Approximate values: calculated results with some random noise added.

For a system consisting of Cd in Ti at 900 K, the approximate r2SCAN meta-GGA minimum segregation energy is about -0.36 eV.
Q: What is the approximate HSE06 + spin-orbit coupling hole barrier from In$_{0.0625}$Al$_{0.9375}$As$_{0.8125}$P$_{0.1875}$ into In$_{0.5}$Al$_{0.1875}$Ga$_{0.3125}$P for In0.0625Al0.9375As0.8125P0.1875/In0.5Al0.1875Ga0.3125P on AlAs(001)? A: 0.1 eV.
For MgTe$_{2}$(100) deposited on CaO$_{2}$(001), approximate r²SCAN+rVV10 with HSE06 band edges gives the electron barrier from CaO$_{2}$ into MgTe$_{2}$ as -2.19 eV.
Going by approximate HSE06 hybrid DFT, the (0/+) defect level above the top of the valence band for Be$_\text{Al}$-Ti$_\text{Al}$ in AlN should be about 0.60 eV.
Evaluating the (0/+) defect level above the top of the valence band for As$_\text{N}$-C$_\text{N}$ in GaN with approximate HSE06 hybrid DFT gives about 0.82 eV.
